Predictions of a model fitted to DFT for known or invented materials:

ML-r2SCAN gives AgIn2S3F (P21/m) a shear modulus G of 19 GPa.

ML-r2SCAN gives amorphous Ag79Y21 oxide (remark: a learned potential made the glass) a formation energy of -1.6 eV atom⁻¹.

ML-r2SCAN predicts that the (20-21) surface of Hf3Ru3GeAs2 (P-62m) has a surface energy of 1.7 J m⁻².

ML-TASK gives BaCaY3InS8 (I-4) a predicted VBM–CBM gap of 3.1 eV.

ML-r2SCAN gives the Nb3Al/HfO2 interface (remark: a learned potential made the glass; this method failed a lab check) an eWF of 3.7 eV.

ML-r²SCAN+rVV10 with HSE06 band edges predicts that P63/mmc Ti(0001) on Pnma CaSnO3(010), fit 4 (remark: this method failed a lab check) has an electron barrier height of 0.2 eV.

ML-r2SCAN gives amorphous Cu47Ge44Zr9 oxide (remark: a learned potential made the glass) a static relative permittivity of 11.

ML-DD-RSH-CAM predicts that a vanadium substitutional on Sn in beta-SnB4O7 (remark: further charges may be stable) has an ε(0/1-) − Ev of 4.9 eV.